Machine-learning estimates, not calculations

ML-predicted r2SCAN+rVV10 run on FeB-type ZrGe (110)/cubic perovskite RbCaF3 (110) (remark: this method failed a lab check: work of separation) finished: work of separation = 1.1 J/m²
ML-predicted r2SCAN+rVV10 run on CoAl(110) on Ta2C(0001) (anti-CdI2 structure) (remark: this method has passed no lab check, and failed one on pairs that react) finished: work of separation = 5.08 J/m²
ML-predicted r2SCAN+rVV10 run on Pnnm CuSe2(010) on Pm-3n Nb3Te(100) finished: work of separation = 3.09 J/m²
ML-predicted r2SCAN+rVV10 run on cubic V3Sb (100)/CsCl-type PrMg (100) finished: work of separation = 2.56 J/m²
ML-predicted r2SCAN+rVV10 run on L21 Co2FeGa (100)/tetragonal GeO2 (100) (remark: this method failed a lab check: work of separation) finished: work of separation = 1.52 J/m²
ML-predicted r2SCAN+rVV10 run on cubic LaTe (100)/tetragonal TiGa3 (112) finished: work of separation = 1.34 J/m²
ML-predicted r2SCAN+rVV10 run on H-phase Ti2AlN (0001)/orthorhombic V2C (010) finished: work of separation = 4.97 J/m²
ML-predicted r2SCAN+rVV10 run on face-centered cubic Pt (100)/rhombohedral AgScO2 (0001) (remark: this method failed a lab check: work of separation) finished: work of separation = 2.16 J/m²
ML-predicted r2SCAN+rVV10 run on tetragonal V8N (110)/WC-type ZrTe (10-10) finished: work of separation = 1.94 J/m²
ML-predicted r2SCAN+rVV10 run on 413 MAX phase AlTi4N3 (0001)/cubic Ir (111) finished: work of separation = 6.38 J/m²
ML-predicted r2SCAN+rVV10 run on hexagonal Ti2AlC (0001)/cubic GaN (110) (remark: this method failed a lab check: work of separation) finished: work of separation = 3.59 J/m²
ML-predicted r2SCAN+rVV10 run on tetragonal CoSn2 (101)/B2 TbZn (111) finished: work of separation = 2.43 J/m²
ML-predicted r2SCAN+rVV10 run on fluorite-type DyH2 (110)/hexagonal Ti (10-11) finished: work of separation = 2.36 J/m²
ML-predicted r2SCAN+rVV10 run on orthorhombic Ag2BaSnSe4 (001)/tetragonal SrWO4 (101) finished: work of separation = 0.37 J/m²
ML-predicted r2SCAN+rVV10 run on tetragonal ScPO4 (100)/orthorhombic SrZnO2 (001) finished: work of separation = 1.97 J/m²
ML-predicted r2SCAN+rVV10 run on cubic VH2 (111)/B2 YbIn (110) finished: work of separation = 2 J/m²
ML-predicted r2SCAN+rVV10 run on tetragonal LaOCl (001)/tetragonal InGaP2 (001) [zincblende (100)] finished: work of separation = 0.46 J/m²
ML-predicted r2SCAN+rVV10 run on rhombohedral PdCoO2 (01-15)/D03-ordered Fe3Al (100) finished: work of separation = 4.26 J/m²
ML-predicted r2SCAN+rVV10 run on tetragonal MoB (001)/CsCl-type YAg (100) finished: work of separation = 3.59 J/m²
ML-predicted r2SCAN+rVV10 run on cubic AuZn (110)/rhombohedral MgCN2 (01-12) (remark: this method failed a lab check: work of separation) finished: work of separation = 0.58 J/m²
ML-predicted r2SCAN+rVV10 run on cubic FeNi3 (111)/cubic LaPd3 (110) finished: work of separation = 3.31 J/m²
ML-predicted r2SCAN+rVV10 run on Pm-3m YPd3(100) on R-3m GaGeTe(0001) (remark: this method failed a lab check: work of separation) finished: work of separation = 1.22 J/m²
ML-predicted r2SCAN+rVV10 run on orthorhombic Ca3GeO (110)/cubic Rb2PtCl6 (111) finished: work of separation = 1.64 J/m²
ML-predicted r2SCAN+rVV10 run on α-Co2Si (100)/tetragonal SrWO4 (112) (remark: this method failed a lab check: work of separation) finished: work of separation = 1.38 J/m²
ML-predicted r2SCAN+rVV10 run on tetragonal Zn3P2 (001)/tetragonal Cu2CdGeSe4 (001) finished: work of separation = 0.65 J/m²
ML-predicted r2SCAN+rVV10 run on D03 LaMg3 (111)/Cu3Au-type NbIr3 (100) finished: work of separation = 3.93 J/m²
ML-predicted r2SCAN+rVV10 run on CrB-type NiB (010)/tetragonal CoPt (001) finished: work of separation = 4.14 J/m²
ML-predicted r2SCAN+rVV10 run on orthorhombic TiSi (001)/cubic BeSe (111)A (remark: this method failed a lab check: work of separation) finished: work of separation = 1.21 J/m²
ML-predicted r2SCAN+rVV10 run on Rh (111)/litharge-type SnO (001) (remark: this method failed a lab check: a work of adhesion's change between two substrates) finished: work of separation = 2.07 J/m²
ML-predicted r2SCAN+rVV10 run on orthorhombic V3B4 (110)/NaCl-type ThSe (100) finished: work of separation = 2.51 J/m²
ML-predicted r2SCAN+rVV10 run on Pnma LaInO3(110) on R-3c InF3(01-12) finished: work of separation = 1.69 J/m²
ML-predicted r2SCAN+rVV10 run on trigonal CaZn2P2 (10-11)/rhombohedral BaSnF6 (11-20) finished: work of separation = 0.43 J/m²